ML-r2SCAN predicts that Pd3Sn9In5Gd3Sr3 (P3m1) has an estimated band gap of 0.00 eV. ML-r²SCAN+rVV10 predicts that amorphous 28.8Y2O3·56.1HfO2·15.1Al2O3 (remark: a learned potential made the glass) has a Young's modulus of 132 GPa.